Task: estimate the ML model of a dielectric-dependent hybrid with spin–orbit coupling result for β-AlIn0.25Ga0.75O3/β-Ga2O3 on β-Al0.75Ga1.25O3(001) (remark: this method failed a lab check).
Answer: valence band offset Ev(first layer) − Ev(second layer) -0.1 eV

Q: What does ML-r2SCAN with HSE06's shift give for Ge₂₈Ti₅.₃O₆₆.₇ glass (remark: a learned potential made the glass; this method failed a lab check)?
A: The estimated Eg (Tauc) is 5.0 eV.